Surrogate-model predictions for real and hypothetical materials.

ML-r2SCAN+rVV10 gives monolayer SnSe on Co(10-10) an unrelaxed work of adhesion of 2.59 J m⁻². ML-r2SCAN+rVV10 gives the 1T-TaSe<sub>2</sub>–1L-Bi<sub>2</sub>Te<sub>3</sub> interface an unrelaxed work of adhesion of 0.27 J m⁻². ML-r2SCAN+rVV10 predicts that the graphite–1L-SnS<sub>2</sub> interface has an unrelaxed work of adhesion of 0.28 J m⁻². ML-r2SCAN+rVV10 gives the Tl(10-10)–1L-PdS<sub>2</sub> interface an unrelaxed work of adhesion of 0.47 J m⁻². ML-r2SCAN+rVV10 gives the Ru(10-11)–1L-MoSSe (S side down) interface an unrelaxed work of adhesion of 1.85 J m⁻². ML-r2SCAN+rVV10 gives the TiSe<sub>2</sub>–1L-PdSe<sub>2</sub> interface an unrelaxed work of adhesion of 0.28 J m⁻². ML-r2SCAN+rVV10 gives monolayer GeSe on Ni(111) an unrelaxed work of adhesion of 2.09 J m⁻². ML-r2SCAN+rVV10 gives the Bi(0001)–1L-PbI<sub>2</sub> interface an unrelaxed work of adhesion of 0.21 J m⁻². ML-r2SCAN+rVV10 gives monolayer arsenene on Ag(110) an unrelaxed work of adhesion of 0.84 J m⁻². ML-r2SCAN+rVV10 gives the CoSi<sub>2</sub>(111)–1L-SnSe<sub>2</sub> interface an unrelaxed work of adhesion of 1.18 J m⁻². ML-r2SCAN+rVV10 gives the Ir(100)–1L-GaTe interface an unrelaxed work of adhesion of 1.63 J m⁻². ML-r2SCAN+rVV10 gives the Ti<sub>3</sub>C<sub>2</sub>Cl<sub>2</sub>–1L-ZrS<sub>2</sub> interface an unrelaxed work of adhesion of 0.25 J m⁻². ML-r2SCAN+rVV10 predicts that the Tl(10-10)–1L-phosphorene interface has an unrelaxed work of adhesion of 0.48 J m⁻². ML-r2SCAN+rVV10 gives monolayer α-In2Se3 (octahedral In down) on Pd(100) an unrelaxed work of adhesion of 2.12 J m⁻². ML-r2SCAN+rVV10 predicts that the Ru(10-10)–1L-MoS<sub>2</sub> interface has an unrelaxed work of adhesion of 1.84 J m⁻². ML-r2SCAN+rVV10 predicts that monolayer PbI2 on Ru(0001) has an unrelaxed work of adhesion of 0.71 J m⁻². ML-r2SCAN+rVV10 predicts that monolayer InSe on CoSi2(110) has an unrelaxed work of adhesion of 0.61 J m⁻². ML-r2SCAN+rVV10 predicts that the AuIn<sub>2</sub>(111)–1L-WSSe (S side down) interface has an unrelaxed work of adhesion of 0.42 J m⁻². ML-r2SCAN+rVV10 gives the Cu(100)–1L-PdSe<sub>2</sub> interface an unrelaxed work of adhesion of 2.01 J m⁻². ML-r2SCAN+rVV10 predicts that the Re(0001)–1L-ZrNCl interface has an unrelaxed work of adhesion of 0.45 J m⁻². ML-r2SCAN+rVV10 gives the TaS<sub>2</sub>–1L-GaSe interface an unrelaxed work of adhesion of 0.26 J m⁻². ML-r2SCAN+rVV10 gives monolayer MoS2 on AuAl2(111) an unrelaxed work of adhesion of 0.72 J m⁻². ML-r2SCAN+rVV10 predicts that monolayer BiOCl on Ni(100) has an unrelaxed work of adhesion of 0.72 J m⁻². ML-r2SCAN+rVV10 predicts that the As(0001)–1L-WS<sub>2</sub> interface has an unrelaxed work of adhesion of 0.27 J m⁻². ML-r2SCAN+rVV10 predicts that the Ti(0001)–1L-phosphorene interface has an unrelaxed work of adhesion of 5.78 J m⁻². ML-r2SCAN+rVV10 predicts that the Al(100)–1L-HfS<sub>2</sub> interface has an unrelaxed work of adhesion of 0.39 J m⁻². ML-r2SCAN+rVV10 gives the Ag(110)–1L-ZrNCl interface an unrelaxed work of adhesion of 0.47 J m⁻². ML-r2SCAN+rVV10 predicts that monolayer GaS on WSi2(110) has an unrelaxed work of adhesion of 0.63 J m⁻². ML-r2SCAN+rVV10 gives the Ag(110)–1L-ZrS<sub>2</sub> interface an unrelaxed work of adhesion of 0.92 J m⁻². ML-r2SCAN+rVV10 predicts that the Ir(100)–1L-HfS<sub>2</sub> interface has an unrelaxed work of adhesion of 2.03 J m⁻². ML-r2SCAN+rVV10 gives the HfSiS–1L-PdSe<sub>2</sub> interface an unrelaxed work of adhesion of 0.27 J m⁻². ML-r2SCAN+rVV10 gives the Fe(110)–1L-InSe interface an unrelaxed work of adhesion of 2.31 J m⁻².